{"formula": "amorphous Ta40Al34La26 oxide", "xc": "ML-r²SCAN+rVV10", "remark": "a learned potential made the glass", "Young's modulus [GPa]": 99}